Estimates from a network trained on simulations for possibly hypothetical materials (not simulated directly).

With ML-r2SCAN with hybrid band edges, we obtain for amorphous Al0.5La0.5O1.29N0.14 on monolayer MoS2 (remark: a learned potential made the glass; this method failed a lab check) an electron barrier height of 3.17 eV.
With ML-r2SCAN with hybrid band edges, we obtain for the tungsten diselenide monolayer–amorphous Mg0.7Ta0.3O1.45 interface (remark: a learned potential made the glass; this method failed a lab check) an electron barrier height of 2.05 eV.